Surrogate-model predictions

surrogate hybrid DFT (HSE06) gives Na_Al–Ti_Al in rhombohedral lanthanum aluminum oxide (remark: shallow levels aren't counted) a transition level below conduction band (+3/+2) of 5.21 eV.
estimated hybrid DFT (HSE06) gives Si_O–V_O in bixbyite indium sesquioxide (Ia-3, No. 206) (remark: shallow levels aren't counted) a transition level below conduction band (+6/+4) of 1.36 eV.
ML-hybrid DFT (HSE06) gives Be_Zr–P_O in monoclinic zirconium oxide (P2₁/c, No. 14) (remark: shallow levels aren't counted) a transition level below conduction band (+5/+3) of 3.65 eV.
ML-predicted hybrid DFT (HSE06) gives Na_Hf–Si_Hf in HfZrO₄ (HZO) (Pc, No. 7) (ordered alloy) (remark: shallow levels aren't counted) a transition level below conduction band (-3/-5) of 0.03 eV.
ML-estimated hybrid DFT (HSE06) gives Sr_La–Feᵢ in hexagonal lanthanum(III) oxide (P-3m1, No. 164) (remark: shallow levels aren't counted) a transition level below conduction band (+3/+2) of 4.3 eV.
ML-estimated hybrid DFT (HSE06) gives P_S–Ti_W in 2H-tungsten disulphide (remark: shallow levels aren't counted) a transition level below conduction band (-2/-3) of 0.04 eV.
ML-hybrid DFT (HSE06) gives Cᵢ–Clᵢ in Si (silicon) (remark: shallow levels aren't counted) a transition level below conduction band (0/-1) of 0.15 eV.
surrogate hybrid DFT (HSE06) gives Li_Ga–Naᵢ in GaN (gallium(III) nitride) (remark: shallow levels aren't counted) a transition level below conduction band (0/-1) of 2.61 eV.